Machine-learning estimates, not calculations

P-3m1 Nd2O3(0001) on I-42d ZnSiAs2(110) / surrogate r²SCAN+rVV10 / work of separation (WoS) 1 J/m^2
film of Pd$_2$Ge(11$\bar{2}$1) on Ag$_3$Sn(001) / surrogate r²SCAN+rVV10 / work of separation (WoS) 2.1 J/m^2
Zn(0001)/LaOCl(001) stack / surrogate r²SCAN+rVV10 (remark: this method failed a lab check: a work of adhesion's change between two substrates) / interfacial cleavage energy 0.3 J/m^2
film of Cr$_3$Si(110) on Cu$_3$Au(100) / surrogate r²SCAN+rVV10 / work of separation (WoS) 4.2 J/m^2
film of hexagonal NbN(10$\bar{1}$0) on YPt$_3$(111) / surrogate r²SCAN+rVV10 / work of separation (WoS) 2.3 J/m^2
film of V$_3$Sn(100) on VH$_2$(110) / surrogate r²SCAN+rVV10 / work of separation (WoS) 3.4 J/m^2
film of bcc W(100) on RbTmO$_2$(10$\bar{1}$1) / surrogate r²SCAN+rVV10 (remark: this method failed a lab check: work of separation) / work of separation (WoS) 0.7 J/m^2
film of TlInSe$_2$(100) on La$_3$TaO$_7$(110) / surrogate r²SCAN+rVV10 / work of separation (WoS) 0.6 J/m^2
C2/m Hf2Te(100) on Fm-3m ThP(100) / surrogate r²SCAN+rVV10 / work of separation (WoS) 1.4 J/m^2
tetragonal Cu2ZnGeS4(110) grown on c-BN(110) / surrogate r²SCAN+rVV10 / work of separation (WoS) 0.6 J/m^2
Ce(001) on LiYF4(101) (scheelite structure) / surrogate r²SCAN+rVV10 (remark: this method failed a lab check: a work of adhesion's change between two substrates) / interfacial cleavage energy 0.8 J/m^2
I41/amd Sn(100) on P-3m1 Sc2C(10-10) / surrogate r²SCAN+rVV10 / work of separation (WoS) 2 J/m^2
Ti(0001)/YSi(010) stack / surrogate r²SCAN+rVV10 (remark: this method has passed no lab check, and failed one on pairs that react) / interfacial cleavage energy 2.5 J/m^2
film of ScAl$_3$(110) on perovskite CaSnO$_3$(001) / surrogate r²SCAN+rVV10 (remark: this method failed a lab check: work of separation) / work of separation (WoS) 3.3 J/m^2
film of VN(100) on TiW(110) [bcc (110)] / surrogate r²SCAN+rVV10 / work of separation (WoS) 3.8 J/m^2
film of ScPtSb(100) on Ca$_4$P$_2$O(001) / surrogate r²SCAN+rVV10 / work of separation (WoS) 1.6 J/m^2